Estimates only: a machine-learned model predicted what each named method would give, and no value below is a calculation or measurement. Some random noise has been added.

Modelling a single B atom replacing Ge at the boundary between Ge(001) and a film of Y (hcp) (remark: an idealized interface) with ML-r2SCAN, one finds that the segregation energy (negative when the best interface site is more stable than a site inside the semiconductor) is about -0.5 eV.
At the ML-r2SCAN+rVV10 level, the relaxed film-substrate work of separation for Mo2C(111) (ζ-Fe2N structure) coated with TiN(001), with an amount of F equivalent to 0.44 ML at the boundary (remark: this method has passed no lab check, and failed one on pairs that react) is about 1.65 J/m2.
At the ML-r2SCAN level, the interfacial work of separation (both surfaces relaxed, impurity retained by the one that binds it more strongly) for In(101) on La2SiO5(-101) (X1 oxyorthosilicate structure) with Cr at a coverage of 0.57 ML where the two meet (remark: not checked against measurements) is 0.69 J/m².
The table lists the ML-r2SCAN+rVV10 impurity-modified work of separation for Pt(111) on Al2SiO5(001) (andalusite structure) with O at a dose of 5.7e14 cm^-2 where the two meet (remark: this method failed a lab check: a work of adhesion's change between two substrates) as 0.92 J/m².
Modelling substitutional vanadium and an interstitial Mn atom on neighbouring sites in silicon with ML-HSE06, one finds that the neutral complex binding energy is 1.6 eV.
The neutral complex binding energy for the S interstitial as a nearest neighbour of W occupying one Sn site in SnO (P4/nmm), according to ML-HSE06, is 2.15 eV.
